Predictions of a model fitted to DFT for possibly hypothetical materials (not calculations).

Crystal  Space group  Method  Imaginary part of the dielectric constant due to interband transitions at 2 eV
EuAuBi  Pnma  ML-r2SCAN  18